Estimates for ideal, clean interfaces

Within ML-predicted r2SCAN+rVV10, a cubic PrB6(111)/tetragonal Ta5Si3(101) stack is found to have a work of separation of 3.22 J m⁻². a hexagonal Ho(0001)/hexagonal YB2(10-11) stack was studied in ML-predicted r2SCAN+rVV10, where its work of separation equals 2.67 J m⁻². a cubic CoGa(110)/tetragonal Mo5Si3(110) stack was studied in ML-predicted r2SCAN+rVV10, where its work of separation equals 3.66 J m⁻². a cubic HfW2(111)/tetragonal WSi2(110) stack was studied in ML-predicted r2SCAN+rVV10, where its work of separation equals 5.09 J m⁻². a cubic NbIr3(111)/cubic Pd(100) stack was studied in ML-predicted r2SCAN+rVV10, where its work of separation equals 4.5 J m⁻². Pm-3m TiIr3(100) on Im-3m W(110) was studied in ML-predicted r2SCAN+rVV10, where its work of separation equals 6.26 J m⁻². a hexagonal Re(10-11)/orthorhombic WTe2(001) stack was studied in ML-predicted r2SCAN+rVV10, where its work of separation equals 1.5 J m⁻². Within ML-predicted r2SCAN+rVV10, a cubic Co2FeSi(111)/trigonal Sm2O2S(0001) stack (remark: this method failed a lab check: work of separation) is found to have a work of separation of 2.62 J m⁻². Within ML-predicted r2SCAN+rVV10, a rhombohedral Ti8C5(01-12)/cubic Mo(100) stack is found to have a work of separation of 5.74 J m⁻². Within ML-predicted r2SCAN+rVV10, Cmcm NbB(010) on Im-3m Ta(111) is found to have a work of separation of 5 J m⁻². Sr(001) on GeO2(0001) (quartz structure) was studied in ML-predicted r2SCAN+rVV10 (remark: this method failed a lab check: a work of adhesion's change between two substrates), where its work of separation equals 2.34 J m⁻². Fm-3m ScSb(100) on R-3m MoB2(10-11) was studied in ML-predicted r2SCAN+rVV10, where its work of separation equals 2.58 J m⁻².